## cubic NbO(100) on top of hexagonal HfB2(11-20)
ML-r²SCAN+rVV10 results
remark: this method failed a lab check
work of separation (WoS): 4.66 J m⁻²

## RaScCuSe3 (Pnma)
ML-r²SCAN+rVV10 results
m_h*: 0.76 m₀

## Fdd2 Y3Ge5(010) on P42/mnm ZnSb2O6(100), fit 2
ML-r²SCAN+rVV10 with HSE06 band edges results
remark: this method failed a lab check
electron Schottky barrier: -0.53 eV

## CuSc6S5 (C2/m)
ML-r²SCAN results
Drude plasma frequency: 2.60 eV

## Zr3Pd3Sb4 (I-43d)
ML-r²SCAN results
effective mass of electrons: 0.46 m₀

## Zn2AlO2N (Cmc2_1), Ti_Al
ML-DD-RSH-CAM results
remark: further charges may be stable
donor level (+1/0) above E_v: 3.94 eV

## Mg2Bi2O7 (R-3c), Mg_Bi
ML-r²SCAN with HSE06 band edges results
remark: further charges may be stable
acceptor level (0/-1) above E_v: 1.53 eV

## antifluorite K2S(110) with a tetragonal PrSF(001) overlayer, fit 2
ML-r²SCAN+rVV10 with HSE06 band edges results
remark: 4f levels left out
VBO (film relative to the substrate): -0.53 eV

## Al-B-O glass (cation ratio Al:B = 62:38)
ML-r²SCAN results
remark: a learned potential made the glass
total dielectric constant (electronic + ionic): 6.57

## PdTe2/ZnSe(001) Schottky contact
ML-r²SCAN with HSE06 band edges results
remark: this method failed a lab check
electron Schottky barrier: 1.66 eV

## (011) monoclinic yttrium nickelate perovskite surface, from the bulk band edges
ML-HSE results
IP: 5.68 eV

## Cs2LiLuSiO5 (P2_1)
ML-HSE results
predicted bandgap energy: 5.27 eV

## (100) Sr4In6O13 surface (Iba2), from the bulk band edges
ML-HSE results
IP: 6.00 eV

## MnAsS3 (R-3)
ML-PBEsol+U results
ε(0): 12.0

## BaAsVO6 (P312)
ML-r²SCAN results
m_h*: 2.60 m₀

## GdHgCd2 (Cmcm)
ML-r²SCAN results
predicted bandgap energy: 0.00 eV

## (331) Ta7Sb surface (F4_132)
ML-r²SCAN results
work function Φ: 3.96 eV

## CaW3(AlO3)4 (C2)
ML-r²SCAN+U results
effective mass of electrons: 4.8 m₀

## CdZnSe2 (I-42d)
ML-r²SCAN results
electronic dielectric constant: 6.51

## CaF2-type NiSi2(111) on a monoclinic BaTi2O5(10-1) substrate, fit 2
ML-r²SCAN+rVV10 with HSE06 band edges results
remark: this method failed a lab check
electron Schottky barrier: 0.33 eV

## Cu12As4S13 (I-43m), neutral V_Cu, copper-rich environment
ML-r²SCAN results
formation energy E_f: 0.59 eV

## amorphous Cu80Hf20 oxynitride with 19% N
ML-r²SCAN+rVV10 results
remark: a learned potential made the glass
mass density: 6.80 g cm⁻³

## YInO3 (Pnma), (012) surface
ML-r²SCAN results
E_surf: 1.42 J m⁻²

## (12-1) Zr6NbBr11 surface (P-1)
ML-r²SCAN+rVV10 results
E_surf: 0.23 J m⁻²